antiperovskite Sr$_{3}$BiN(110) with a monoclinic Pd$_{5}$B$_{2}$(100) overlayer | ML-r2SCAN+rVV10 (remark: this method failed a lab check) | work of separation per unit area 1.8 J m-2
I41/amd Sn(100) on P-3m1 Ac2O3(0001) | ML-r2SCAN+rVV10 (remark: this method failed a lab check) | work of separation per unit area 0.6 J m-2
I4/mmm NbPd3(112) on Fd-3m MgAl2O4(100) | ML-r2SCAN+rVV10 (remark: this method failed a lab check) | work of separation per unit area 2.3 J m-2
tetragonal SnO$_{2}$(110) with a tetragonal SnO$_{2}$(100) overlayer, fit 3 | ML-r2SCAN+rVV10 (remark: this method failed a lab check) | work of separation per unit area 1.8 J m-2
cubic GaN(110) with a rhombohedral CdCN$_{2}$(11$\bar{2}$0) overlayer | ML-r2SCAN+rVV10 (remark: this method failed a lab check) | work of separation per unit area 1.2 J m-2
β-Mg$_{2}$V$_{2}$O$_{7}$(001) with an anti-Ruddlesden–Popper Ca$_{4}$Bi$_{2}$O(001) overlayer | ML-r2SCAN+rVV10 (remark: this method failed a lab check) | work of separation per unit area 0.8 J m-2
loellingite FeAs$_{2}$(101) with a cubic ZnSe(110) overlayer | ML-r2SCAN+rVV10 (remark: this method failed a lab check) | work of separation per unit area 0.8 J m-2
tetragonal LuPO$_{4}$(100) with a hexagonal Ru$_{2}$B$_{3}$(10$\bar{1}$0) overlayer | ML-r2SCAN+rVV10 (remark: this method failed a lab check) | work of separation per unit area 1.0 J m-2